These calculated values have been blurred a little, so none is exact

{"formula": "HfO2", "sg": "Pca21", "case": "Ti_Hf substitution paired with a Hf vacancy", "xc": "approximate HSE06", "remark": "the host may rearrange around Ti_Hf–v_Hf(0); Ti_Hf–v_Hf can rearrange into a lower defect; v_Hf(0) can rearrange into a lower defect; the host may rearrange around v_Hf(0); v_Hf can rearrange into a lower defect", "binding energy (positive if they attract) (Ti_Hf(0) + v_Hf(0) → Ti_Hf–v_Hf(0)) [eV]": 0.64}
{"formula": "InGaZnO4", "sg": "P2/m", "case": "substitutional N on the O site paired with the Si_Ga substitutional defect at nearest-neighbour distance, an ordered alloy", "xc": "approximate HSE06", "complex binding energy, N_O(+1) + Si_Ga(+1) → N_O–Si_Ga(+2) [eV]": 0.17}
{"formula": "diamond cubic Si", "sg": "Fd-3m", "case": "complex of Ge substituting for Si and an extra N atom between lattice sites at nearest-neighbour separation", "xc": "approximate HSE06", "stabilization energy of the pair in Ge_Si(0) + N_i(0) → Ge_Si–N_i(0) [eV]": 0.05}
{"formula": "wurtzite GaN", "case": "Li on Ga's site next to Mg on Ga's site", "xc": "approximate HSE06", "remark": "the host may rearrange around Li_Ga–Mg_Ga(0)", "binding energy with pair and constituents neutral [eV]": 0.58}